Output of a DFT surrogate for materials that may not exist (not first-principles results)

Calculations on tungsten cobalt gallium silicide (W$_{10}$Co$_2$GaSi) (space group P$\bar{6}$m2) with ML-r²SCAN yield a Fermi-level density of states of 0.483 per eV per atom.

Calculations on Cd$_6$TeSeO$_{12}$ (space group C2) with ML-r2SCAN shifted to the HSE06 gap yield a refractive index n$_c$ at 589 nm of 2.09.

Calculations on calcium zinc oxide (CaZnO$_2$) (space group P3$_1$21) with ML-r²SCAN yield an energy harvesting figure of merit in the optimum orientation of 29.89 GPa.

Calculations on Pd$_5$Zn intermetallic (space group C2/m) with ML-r²SCAN yield a VLT (10 nm film) of 25.1 %.